The following values are all machine-learning estimates of the named functional's results, rather than calculations or measurements. Some random noise has been added.

Method: estimated DFT (r2SCAN); property: interfacial work of separation; structure: the Ni(111)-on-ZrSiO<sub>4</sub>(101) interface carrying S impurities at 3.4e14 cm⁻² (remark: not checked against measurements); value: about 0.5 J m-2.
What does estimated DFT (r2SCAN) give for the work of separation (relaxed separated slabs minus the joined interface, per unit area, with the impurity on its preferred side) of In(101) on tetragonal zirconia-type HfO<sub>2</sub>(001) with F at a dose of 2.1e14 cm^-2 between them (remark: not checked against measurements)? 0.9 J m-2.
For substitutional Ga on the Si site at the interface of Si(110) with an overlayer of ZrSi (remark: an idealized interface), the estimated DFT (r2SCAN) bulk-to-interface transfer energy (dopant energy at the best interface site minus that in the semiconductor) is -1.2 eV.
The estimated hybrid DFT (HSE06) data give the pair binding energy for neutral defects (positive means attraction) for an arsenic–hafnium defect pair (As$_{\mathrm{Ge}}$–Hf$_{\mathrm{Ge}}$) in Ge as 1.7 eV.
Estimated DFT (r2SCAN) predicts the film-substrate work of separation (including relaxation, with the impurity remaining on the surface where it is more stable) for the Ir(001)/ZrSiO<sub>4</sub>(100) boundary decorated with 2/3 ML of Ti (remark: not checked against measurements) to be 1.4 J m-2.
Modelling selenium substituting for germanium adjacent to tungsten substituting for germanium in zinc blende Si₀.₅Ge₀.₅ (alloy in an ordered configuration) with estimated hybrid DFT (HSE06), one finds that the Eb for neutral pair from neutral constituents (isolated defects minus complex) is about 1.4 eV.
We report the estimated DFT (r2SCAN) film-substrate work of separation (including relaxation, with the impurity remaining on the surface where it is more stable) for an interface holding 1.50 ML of H between Ba(110) and TiN(110) (remark: not checked against measurements) as 2.5 J m-2.
With exchange and correlation described by estimated r2SCAN+rVV10, the relaxed separation energy per unit area for SrO-terminated SrTiO<sub>3</sub>(001) coated with Nb(110), with a sheet density of 3.3e14 B atoms per cm² at the boundary (remark: this method failed a lab check: a work of adhesion's change between two substrates) is 1.7 J m-2.
Here the relaxed work of separation for the Rh(111)-on-YF<sub>3</sub>(010) interface carrying 2/3 ML of P (remark: not checked against measurements) is given by estimated DFT (r2SCAN) as 0.1 J m-2.
We report the estimated hybrid DFT (HSE06) interstitial-to-cluster binding energy for a single N interstitial attached to a vacancy whose nearest neighbours include one Sb in diamond-cubic Ge (Fd-3m) (remark: all defects neutral) as 3.0 eV.
Using estimated hybrid DFT (HSE06), we find that the E_bind for neutral defects (> 0 is attractive) for a Na–Zr defect pair (Na_i–Zr_i) in α-Ge is about 1.0 eV.
With exchange and correlation described by estimated hybrid DFT (HSE06), the association energy (energy released on pairing) for neutral defects for Ge on Ga's site next to interstitial C in zinc-blende GaP (F-43m) is about 1.3 eV.
The estimated hybrid DFT (HSE06) functional places the pair dissociation energy (energy needed to split the neutral pair into isolated neutral defects) for single-layer MoTe<sub>2</sub> containing an adsorbed Zr atom and one Ge atom in place of a host Te atom as nearest neighbours at about 0.2 eV.
